Surrogate-model predictions

Formula, Theory, Remark, Work of separation [J m-2]
orthorhombic Ag3Sn(100) grown on orthorhombic SrSn(001), ML-predicted r2SCAN+rVV10, -, 1.2
MAX-phase Ti2GaN(0001) grown on trigonal CaMg2Sb2(0001), ML-predicted r2SCAN+rVV10, this method failed a lab check: work of separation, 2.11
rhombohedral MoB2(01-12) grown on TaN(10-10) (P-6m2), ML-predicted r2SCAN+rVV10, -, 2.57
bcc Mo(100) grown on anti-ThCr2Si2-type Gd2BiO2(103), ML-predicted r2SCAN+rVV10, -, 2.74
cubic BaSe(100) grown on tetragonal CaMoO4(101), ML-predicted r2SCAN+rVV10, -, 0.77
cubic SrTiO3(110) grown on cubic Si(110), ML-predicted r2SCAN+rVV10, -, 1.81
orthorhombic Te2SO7(110) grown on tetragonal GeO2(100), ML-predicted r2SCAN+rVV10, -, 0.49
tetragonal TaO2(100) grown on tetragonal La2Pd2O5(110), ML-predicted r2SCAN+rVV10, this method failed a lab check: work of separation, 1.53
cubic TiW(110) [bcc (110)] grown on rhombohedral AgInO2(01-12), ML-predicted r2SCAN+rVV10, this method failed a lab check: work of separation, 3.23
δ-Ni2Si(100) grown on hexagonal Tc(0001), ML-predicted r2SCAN+rVV10, -, 4.41
cubic Fe(110) grown on hexagonal Sr(10-11), ML-predicted r2SCAN+rVV10, -, 2.25
bcc Mo(100) grown on perovskite GdScO3(001), ML-predicted r2SCAN+rVV10, this method failed a lab check: work of separation, 2.59
Fm-3m Co2MnGa(111) on P63/mmc InGaO3(0001), ML-predicted r2SCAN+rVV10, this method failed a lab check: work of separation, 2.48
hexagonal CaIn2P2(0001) grown on cubic BeS(111)B, ML-predicted r2SCAN+rVV10, -, 0.87
C2/c Nb2O5(100) on R3c BiAlO3(11-20), ML-predicted r2SCAN+rVV10, -, 1.16
cubic Yb(111) grown on cubic V3Sb(110), ML-predicted r2SCAN+rVV10, -, 2.49
tetragonal Cr5B3(001) grown on cubic LaRh2(100), ML-predicted r2SCAN+rVV10, -, 4.27
orthorhombic ScGe(001) grown on fluorite ThO2(111), ML-predicted r2SCAN+rVV10, this method failed a lab check: work of separation, 1.13
cubic LuMg(111) grown on β-Zr2N2S(0001), ML-predicted r2SCAN+rVV10, this method failed a lab check: work of separation, 1.94
Heusler Co2MnSn(110) grown on hexagonal Zr(0001), ML-predicted r2SCAN+rVV10, -, 3.93
tetragonal CdZnTe2(001) [zincblende (100)] grown on rock-salt MgO(100), ML-predicted r2SCAN+rVV10, -, 0.37
tetragonal NbTe4(111) grown on hcp Lu(0001), ML-predicted r2SCAN+rVV10, -, 2.61
Cmcm Pd3S(110) on Fm-3m ErSb(100), ML-predicted r2SCAN+rVV10, -, 2.23
orthorhombic LiC(011) grown on trigonal Pr2O2Se(01-11), ML-predicted r2SCAN+rVV10, -, 0.72